Rough figures, taken from calculations and perturbed at random

Crystal  System  Method  Remark  Fixed-charge binding energy for Sc_Hf(-1) + Sr_Hf(+1) → Sc_Hf–Sr_Hf(0) [eV]
monoclinic HfO2  Sc-on-Hf substitution next to one Sr atom in place of a host Hf atom  approximate HSE06  the host may rearrange around Sc_Hf–Sr_Hf(0); the host may rearrange around Sr_Hf(+1)  1.12